Surrogate-model predictions

At the surrogate r²SCAN+rVV10 level, Im-3m Na(100) on Im-3m Cr(110) shows a work of separation (WoS) of 1.3 J/m2.
According to surrogate r²SCAN+rVV10, K2S (110) (Fm-3m) on an AlSb (110) (F-43m) substrate has a work of separation (WoS) of 0.6 J/m2.